| formula | space group | system | method | remark | result |
|---|---|---|---|---|---|
| Sr₄Nb₂O₉ | Pn3̄, No. 201 | - | ML-r2SCAN meta-GGA | - | bulk modulus B 97 GPa |
| Ba3Ni2Ge2H3F | Imm2 | - | ML-r2SCAN meta-GGA | - | Drude plasma frequency 2.72 eV |
| Al₀.₈Sm₀.₂O₁.₅/GaAs interface | - | - | ML-r2SCAN with hybrid band edges | a learned potential made the glass; this method failed a lab check; 4f levels left out | conduction band offset of Al₀.₈Sm₀.₂O₁.₅ with respect to GaAs 2.21 eV |
| LaPdPb | Pnma | (100) surface | ML-r2SCAN+rVV10 | - | workfunction 2.56 eV |
| Zn₀.₉₃₇₅Ge₀.₀₃₁₂₅Sn₀.₀₃₁₂₅/In₀.₇₅Al₀.₂₅P interface grown on GaAs(001) | - | - | ML-HSE06+SOC | this method failed a lab check | conduction band offset of In₀.₇₅Al₀.₂₅P with respect to Zn₀.₉₃₇₅Ge₀.₀₃₁₂₅Sn₀.₀₃₁₂₅ 0.25 eV |
| Mg₃TeS₂ | Cc, No. 9 | - | ML-r2SCAN+rVV10 | - | r2SCAN-BTE orientationally averaged lattice thermal conductivity at 300 K in the isotopically pure limit 8.8 W m-1 K-1 |
| (110) Ta₂Co₂AlSb surface | I4̄2d, No. 122 | - | ML-r2SCAN meta-GGA | - | surface energy γ 2.48 J m-2 |
| Ca₆Ni₂Ag | Immm, No. 71 | - | ML-r2SCAN meta-GGA | - | enthalpy of formation -0.08 eV/atom |